Note: every value here is a machine-learned estimate of the named method's result; none was calculated or measured. Some random noise has been added.

For a chromium–platinum defect pair (Cr_i–Pt_Ge) in zinc-blende SiGe (F-43m, no. 216, ordered alloy structure), the binding energy (> 0 is attractive) for neutral defects expected from ML-predicted HSE06 is 1.6 eV.
The energy of segregation (dopant at the optimal interface site minus dopant in the semiconductor) that ML-predicted r2SCAN assigns to the Pt$_3$Sn (relaxed from COD 1523555)/Si (100) interface with substitutional boron (remark: an idealized interface) is -0.29 eV.
We consider B on Ga's site next to B on Ga's site in zinc-blende GaAs (F-43m), for which the ML-predicted HSE06 E$_{bind}$ (energy released on pairing) for neutral pair from neutral constituents is -0.22 eV.
Property: pairing energy (energy cost of separating the pair) for neutral pair from neutral constituents; system: interstitial Cr next to interstitial Mo in C (Fd-3m); ML-predicted HSE06 value: about 4.14 eV.
Applied to an interstitial oxygen atom at the interface that Si (100) forms with Pt$_3$Sn (remark: an idealized interface), ML-predicted r2SCAN gives the segregation energy (dopant energy at the best interface site minus that inside the semiconductor) as -0.59 eV.
We report the ML-predicted HSE06 E_bind (> 0 is attractive) for neutral defects for Pd on Si's site next to interstitial Au in diamond cubic Si (Fd-3m) as 2.0 eV.
Going by ML-predicted r2SCAN, the work of separation (relaxed, with the impurity staying on whichever surface gives the lower energy) for NiAl (110) in contact with orthorhombic perovskite-structured LaScO$_3$ (100) across an interface containing titanium at 1/2 monolayer coverage (remark: not checked against measurements) should be 1.6 J/m^2.
The binding energy (positive if they attract) (between neutral defects) that ML-predicted HSE06 assigns to a phosphorus dopant on an aluminum site neighboring an antimony dopant on an arsenic site (PAl–SbAs) in B3 AlAs is 0.6 eV.
Applied to vanadium in an interstitial position complexed with a Li-on-Si substitution in zincblende SiGe (F-43m, cubic, an ordered alloy), ML-predicted HSE06 gives the binding energy (positive if they attract) (between neutral defects) as 2.1 eV.
Note that the ML-predicted HSE06 pairing energy for neutral defects (positive if bound) for a defect pair of a substitutional Ni dopant and Au at an interstitial site in diamond cubic Si is 2.3 eV.
The ML-predicted HSE06 functional places the trapping energy (energy released when the neutral cluster binds one more neutral interstitial) for a vacancy with four Se on neighbouring lattice sites in α-Ge after capturing tungsten at an interstitial site at 1.6 eV.
Evaluating the interfacial dopant segregation energy for the scandium interstitial in the interfacial region of Y$_2$Au (relaxed from COD 2018284)/Si (100) (remark: an idealized interface) with ML-predicted r2SCAN gives -1.5 eV.
Density functional theory with ML-predicted HSE06 puts the binding energy (positive if they attract) (between neutral defects) for a pair made of hafnium at an interstitial site and tungsten at an interstitial site in zinc-blende SiGe (compositionally ordered alloy) at 1.02 eV.
Here the E_bind for neutral pair from neutral constituents (energy cost of separating the pair) for a chromium–molybdenum defect pair (Cr_N–Mo_N) in sinoite (Si₂N₂O) is given by ML-predicted HSE06 as 1.4 eV.
Method: ML-predicted r2SCAN; property: dopant segregation energy (positive if the dopant prefers the semiconductor interior to every interface site); structure: zinc on a host lattice site where GdSi meets Ge (110) (remark: an idealized interface); value: -1.1 eV.
For sulfur occupying one Si site at the interface of ZrC on Si (111) (remark: an idealized interface), the ML-predicted r2SCAN minimum segregation energy (interface minus semiconductor interior, at the most favourable site) is about -2.8 eV.
Method: ML-predicted r2SCAN; property: interface segregation energy (referenced to the dopant inside the semiconductor, negative if the best interface site attracts it); structure: the Ca$_{0.8}$Ge$_{0.2}$O$_{1.2}$/SiGe (100) heterointerface hosting tin substituting for Si (remark: an idealized interface; a learned potential made the glass); value: -0.4 eV.
Applied to the interface between Mo (110) and B-type pentoxide-structured Nb$_2$O$_5$ (111) containing 4.0 nitrogen atoms per square nanometre (remark: this method failed a lab check: a work of adhesion's change between two substrates), ML-predicted r2SCAN+rVV10 gives the work of separation as about 1.61 J/m^2.
